Properties predicted by machine learning (not first-principles results).

Compound  Space group  Functional  Result
Ga4SnSr2Zn3  P-4m2, No. 115  ML-r²SCAN  imaginary part of the dielectric constant due to interband transitions at 1.5 eV 20.0
O6PbRh3  Cmcm, No. 63  ML-r²SCAN+U  elastic tensor component C12 92 GPa